Estimates from a network trained on simulations for materials that may not exist (not simulated directly)

We ran ML-r2SCAN+rVV10 with HSE06 band edges on SrO(110) (rock salt structure) with an Al(001) overlayer and found that its electron barrier is 0.8 eV.

We ran ML-r2SCAN+rVV10 with HSE06 band edges on YOF(0001) (rhombohedral oxyfluoride structure) with a Cu3Au(111) overlayer and found that its electron barrier is 3.5 eV.

When LiF(110) (rock salt structure) with a Cu3Au(111) overlayer is calculated with ML-r2SCAN+rVV10 with HSE06 band edges, the electron barrier is 6.2 eV.

When BaO(001) (rock salt structure) with an Al(111) overlayer is calculated with ML-r2SCAN+rVV10 with HSE06 band edges, the electron barrier is 0.4 eV.

When NiAl(110) on ZnTiO3(0001) (ilmenite structure) is calculated with ML-r2SCAN+rVV10 with HSE06 band edges, the electron barrier is 1.3 eV.

We ran ML-r2SCAN+rVV10 with HSE06 band edges on Si2N2O(110) (sinoite structure) with a Li(110) overlayer and found that its electron barrier is 2.9 eV.

We ran ML-r2SCAN+rVV10 with HSE06 band edges on Ca(111) on Ca-ended CaSnO3(010) (orthorhombic perovskite structure) and found that its electron barrier is -0.1 eV.

We ran ML-r2SCAN+rVV10 with HSE06 band edges on CuZn(110) on ThO2(111) (fluorite structure) and found that its electron barrier is 2.7 eV.

When LiYF4(101) (scheelite structure) with a Mo(110) overlayer is calculated with ML-r2SCAN+rVV10 with HSE06 band edges, the electron barrier is 3.7 eV.

When Si3N4(10−10) (β-silicon nitride structure) with a Sn(100) overlayer is calculated with ML-r2SCAN+rVV10 with HSE06 band edges, the electron barrier is 3.5 eV.

We ran ML-r2SCAN+rVV10 with HSE06 band edges on YF3(111) (β-YF3 structure) with a Pt(001) overlayer and found that its electron barrier is 5.2 eV.

When ZrSiO4(101) (zircon structure) with an Y(0001) overlayer is calculated with ML-r2SCAN+rVV10 with HSE06 band edges, the electron barrier is 1.6 eV.

We ran ML-r2SCAN+rVV10 with HSE06 band edges on MgF2(100) (rutile structure) with a Rh(111) overlayer and found that its electron barrier is 3.1 eV.

When NaCl(110) (rock salt structure) with a Hf(0001) overlayer is calculated with ML-r2SCAN+rVV10 with HSE06 band edges, the electron barrier is 1.5 eV.

When La(001) on SnO2(110) (rutile structure) is calculated with ML-r2SCAN+rVV10 with HSE06 band edges, the electron barrier is -0.6 eV.

We ran ML-r2SCAN+rVV10 with HSE06 band edges on LaOCl(001) (matlockite structure) with a Sc(0001) overlayer and found that its electron barrier is 0.9 eV.

When Li(110) on Ta2O5(100) (B-type pentoxide structure) is calculated with ML-r2SCAN+rVV10 with HSE06 band edges, the electron barrier is 0.4 eV.

We ran ML-r2SCAN+rVV10 with HSE06 band edges on CaWO4(112) (scheelite structure) with a Tl(0001) overlayer and found that its electron barrier is 0.9 eV.

We ran ML-r2SCAN+rVV10 with HSE06 band edges on In(101) on MgTiO3(0001) (ilmenite structure) and found that its electron barrier is 1.5 eV.

We ran ML-r2SCAN+rVV10 with HSE06 band edges on ZnO(10−10) (wurtzite structure) with a Ni(111) overlayer and found that its electron barrier is 0.3 eV.

We ran ML-r2SCAN+rVV10 with HSE06 band edges on MgO(001) (rock salt structure) with a Rh(111) overlayer and found that its electron barrier is 3.9 eV.

We ran ML-r2SCAN+rVV10 with HSE06 band edges on MgSiN2(100) (β-NaFeO2 structure) with a CuZn(110) overlayer and found that its electron barrier is 3.3 eV.

We ran ML-r2SCAN+rVV10 with HSE06 band edges on Mg-terminated KMgF3(001) (cubic perovskite structure) with a Ca(001) overlayer and found that its electron barrier is 2.0 eV.

When Nb2O5(100) (B-type pentoxide structure) with an Os(0001) overlayer is calculated with ML-r2SCAN+rVV10 with HSE06 band edges, the electron barrier is 0.9 eV.